Rough figures, taken from calculations and perturbed at random.

For reference, the approximate r²SCAN segregation energy per defect for a Σ5(310) grain boundary in Mo with S in hole 3 is about -2.80 eV.
The approximate HSE06 + spin-orbit coupling number for the electron barrier from the first layer into the second of an InAlSb (In fraction 0.1875)/GaSb heterostructure (substrate: GaSb(001)) is about -0.40 eV.
The approximate HSE06 + spin-orbit coupling number for the electron barrier from the first layer into the second of an In0.375Al0.0625Ga0.5625P/GaAsP (P fraction 0.1875) heterostructure (substrate: GaAs(001)) is about -0.10 eV.
In this work, the segregation energy per defect for the C-doped Cu Σ13(510) GB (interstitial site 2) at the approximate r2SCAN (VASP, on a learned potential's structure, cutoff ev: 450, mesh ang: 32) level is about -0.77 eV.
Estimated valence offset (film less substrate) for the cubic ZnS(110)/TiO2(101) [I41/amd] heterointerface (approximate r2SCAN+rVV10 with HSE06 band edges): 2.03 eV.
The approximate HSE06 result for the top of the highest hop in which the guest moves of diffusion of the Ni_{Ca}-V_{Ca} complex in fluorite-type calcium fluoride (Fm-3m, 2- charge state, unpaired electrons: 2) is about 1.58 eV.
